| Crystal | Space group | System | Functional | Ionization potential [eV] |
|---|---|---|---|---|
| (11-20)-oriented CdIn4Sb4S surface | R3m, No. 160 | - | ML-r2SCAN+rVV10 | 4.9 |
| (101)-oriented La3As6AtPb3O22 surface | Pm, No. 6 | - | ML-r2SCAN meta-GGA | 5.8 |
| CuV2O2(AsO4) | C2 | (201) surface | ML-r2SCAN meta-GGA | 5.4 |
| (010)-oriented AgMg3PdVO4(PO4)2 surface | C2/c, No. 15 | - | ML-r2SCAN meta-GGA | 5.4 |
| Ag3TaTe4 | I-42m | (001) surface | ML-r2SCAN+rVV10 | 5.3 |
| (010)-oriented ZnBiVO4 surface | Cmcm, No. 63 | - | ML-r2SCAN meta-GGA | 4.8 |
| (10-1)-oriented CaBe5P4 surface | P2/m, No. 10 | - | ML-r2SCAN meta-GGA | 4.2 |
| (110)-oriented Ca3GeO surface | Pm-3m, No. 221 | - | ML-r2SCAN meta-GGA | 1.7 |
| Cs5Ta2Nb3O10F10 | Cm | (010) surface | ML-r2SCAN meta-GGA | 4.7 |
| (010)-oriented Rb2AsS3 surface | C2/m, No. 12 | - | ML-r2SCAN meta-GGA | 4.6 |
| (10-14)-oriented MgTiO3 surface | R-3, No. 148 | - | ML-r2SCAN+rVV10 | 7.2 |
| (0001)-oriented Sr2GeSe3 surface | P-3m1, No. 164 | - | ML-r2SCAN+rVV10 | 5.6 |
| (10-12)-oriented Na4Li2Pd3O9 surface | P63/mmc, No. 194 | - | ML-r2SCAN meta-GGA | 4.2 |
| (001)-oriented K2NaInSb2 surface | Cmce, No. 64 | - | ML-r2SCAN+rVV10 | 3.2 |
| Sc2TaAl2PdO9 | Pm | (100) surface | ML-r2SCAN meta-GGA | 4.9 |
| (102)-oriented SrGeAs2 surface | I-42d, No. 122 | - | ML-r2SCAN meta-GGA | 4.0 |